# Estimates from a network trained on simulations for materials that may not exist (not calculations)

Formula  Symmetry  Theory  Result
H34 O32  P-1  ML-r²SCAN with spin–orbit coupling  valence spin splitting 0.00 meV
Bi2 H2 Se1 Te1  Pm  ML-r²SCAN+rVV10  cohesive energy 2.61 eV/atom
Gd1 K2 Nb2 O8 Rb1  P-3m1  ML-DFT-r2SCAN  zero point energy 54.3 meV/atom
IrP4  C2/c  ML-DFT-r2SCAN  transverse sound speed 3.82 km/s